Surrogate-model predictions

## monoclinic HfO2, Te in place of one O atom beside Nb at a Hf site
ML-estimated HSE06 results
neutral-state association energy: 0.61 eV

## SiC, Fe(i) with charge +1, 4H
ML-estimated HSE06 results
hopping barrier for long-range diffusion: 2.39 eV

## Hf0.5Zr0.5O2 in hafnia's polar orthorhombic form, with Hf and Zr in alternate (001) planes, Al on the Zr sublattice paired with Fe substituting for Hf at nearest-neighbour distance
ML-estimated HSE06 results
binding energy of the pair in charge state -1: 0.34 eV

## α-Al2O3, nearest-neighbour pair of Ta substituting for Al and the Ag-on-Al substitution
ML-predicted HSE06 results
remark: shallow levels aren't counted
-1/-2 thermodynamic level (from VBM): 6.76 eV